compound & functional & remark & refractive index at 633 nm \\
\hline
amorphous Hf50Si30Fe20 oxynitride with 32% N & ML-r2SCAN with HSE06's shift & a learned potential made the glass; this method failed a lab check & 2.13 \\
amorphous Si61Ta39 oxide & ML-r2SCAN with HSE06's shift & a learned potential made the glass; this method failed a lab check & 1.70 \\
melt-quenched amorphous Ti$_{28.5}$Y$_{5.8}$O$_{65.7}$ & ML-r2SCAN with HSE06's shift & a learned potential made the glass; this method failed a lab check & 2.35 \\
amorphous Al42Ca33Zr25 oxide & ML-r2SCAN with HSE06's shift & a learned potential made the glass; this method failed a lab check & 1.83 \\